| Crystal | Space group | Case | Theory | Remark | Result |
|---|---|---|---|---|---|
| BIn5O9 | P1 | - | ML-DFT-HSE06 | - | electronic permittivity 3.82 |
| YbMg2 | P63/mmc | (11-22) surface | ML-DFT-r2SCAN | - | adsorption energy of H by r2SCAN -0.72 eV |
| P63mc ZnO(11-20) on I-42d CdSiAs2(110) | - | - | ML-r²SCAN+rVV10 | this method failed a lab check | work of separation 1.04 J/m² |
| Hf2O5Te2Y2 | I4/mmm | Zr_Y defect | ML-r²SCAN with HSE06 band edges | further charges may be stable | transition level above valence band (+1/0) 1.45 eV |
| defect chalcopyrite ZnAl2Te4 (100) deposited on cubic Y2O3 (110) | - | - | ML-r²SCAN+rVV10 with HSE06 band edges | - | valence offset (film less substrate) 0.22 eV |
| Ba6Ca4H36Mn2Th3 | Immm | - | ML-DFT-r2SCAN | without LO-TO splitting | highest zone-center phonon frequency 1525 cm-1 |
| Ca2O8Pb2Si | C2/m | (001) facet | ML-DFT-r2SCAN | - | ionization energy 6.53 eV |
| Pb2ScZr5 | I4/mcm | neutral v_Pb defect, at the Pb-rich extreme | ML-DFT-r2SCAN | - | formation energy 3.52 eV |